Estimated by a model fitted to DFT

* monoclinic HfO2, F on the O sublattice next to substitutional Re on the Hf site: ML-HSE06 binding energy of the pair in charge state -2 0.88 eV
* 3C-SiC, +1 state of vacancy-mediated F_C (V_C partner): surrogate r2SCAN activation energy for migration 4.2 eV